Surrogate-model predictions

Pbam Y4C5(010) on Pm-3m Ba3SnO(100) was studied in ML-r²SCAN+rVV10, where its work per unit area to separate the interface into two free surfaces equals 1.6 J m⁻².
Within ML-r²SCAN+rVV10, HfSi₂(010) with a ZrW₂(110) overlayer is found to have a work per unit area to separate the interface into two free surfaces of 4.6 J m⁻².
ThSe₂(001) with a Bi(0001) overlayer was studied in ML-r²SCAN+rVV10 (remark: this method failed a lab check: work of separation), where its work per unit area to separate the interface into two free surfaces equals 0.6 J m⁻².
Within ML-r²SCAN+rVV10, CaWO₄(001) with an orthorhombic BiVO₄(010) overlayer is found to have a work per unit area to separate the interface into two free surfaces of 1.3 J m⁻².
the V(110)–Li-terminated LiAlO₂(101) interface was studied in ML-r²SCAN+rVV10 (remark: this method failed a lab check: a work of adhesion's change between two substrates), where its reversible work per unit area to separate the interface into two free surfaces equals 1.1 J m⁻².
Fm-3m NdSe(100) on Pm-3m UO3(100) was studied in ML-r²SCAN+rVV10 (remark: this method failed a lab check: work of separation), where its work per unit area to separate the interface into two free surfaces equals 2.3 J m⁻².
Within ML-r²SCAN+rVV10, CdCl₂(0001) with a BaTe₂(112) overlayer is found to have a work per unit area to separate the interface into two free surfaces of 0.2 J m⁻².
Y₂SiO₅(101̄) with a ScB₂(101̄1) overlayer was studied in ML-r²SCAN+rVV10 (remark: this method failed a lab check: work of separation), where its work per unit area to separate the interface into two free surfaces equals 1.6 J m⁻².